## Ga2MgSn (331) (Fm-3m)
ML-r2SCAN results
work function Φ: 4.0 eV

## Bi4SbSeS2 (P2/m)
ML-r²SCAN+rVV10 results
formation energy from the elements: -0.2 eV per atom

## Li2S(111) [Fm-3m] on WSe2(0001) [P63/mmc]
ML-r²SCAN+rVV10 with HSE06 band edges results
valence band offset (Li2S relative to WSe2): -0.2 eV

## BeW6O12 (R3), temperature: 300
ML-r2SCAN results
direction-averaged phonon thermal conductivity of the isotopically pure crystal at room temperature from the Boltzmann transport equation with r2SCAN: 16 W/(m·K)

## a-Al0.66Si0.31Ta0.03O1.69
ML-r2SCAN results
remark: a learned potential made the glass
energy of formation: -3.0 eV per atom

## CuGa2/InAlAs2(001) interface
ML-r²SCAN with HSE06 band edges results
remark: this method failed a lab check
electron barrier height: 0.6 eV

## Cu2SnO3 (Cmc21), (110) surface
ML-r2SCAN results
valence band maximum below the vacuum level: 5.2 eV

## MgSc on top of amorphous HfO2
ML-r2SCAN results
remark: a learned potential made the glass
unrelaxed Wad: 2.8 J/m^2

## CsKNaO4P (210) (P213), from the bulk band edges
ML-HSE06 results
valence band maximum below the vacuum level: 5.4 eV

## BaCa2O5Ti (I4/mcm)
ML-r2SCAN results
bulk modulus K: 102 GPa

## In0.625Ga0.375P–In0.5625Al0.4375As0.625P0.375 heterointerface (substrate: GaAs(110))
ML-HSE06 with spin–orbit coupling results
remark: this method failed a lab check
valence band offset (In0.625Ga0.375P relative to In0.5625Al0.4375As0.625P0.375): -0.2 eV

## Rb2LaUTe4 (P2/m), N on U's site
ML-r²SCAN with HSE06 band edges results
remark: further charges may be stable
(-/0) charge transition level above the VBM: 0.7 eV

## AsBa4BrTe2 (R-3m)
ML-r²SCAN and r²SCAN+rVV10 results
ε_inf: 5.5

## Ca6H26Mg7 (C2/m)
ML-r2SCAN results
estimated energy band gap: 3.3 eV

## In6Mg23 (Fm-3m)
ML-r2SCAN results
electron-phonon resistivity at 300 K: 24 micro-ohm cm

## two-layer TaSe2
ML-r²SCAN+rVV10 results
remark: this method failed a lab check
reversible work of separation per unit interface area: 0.36 J/m^2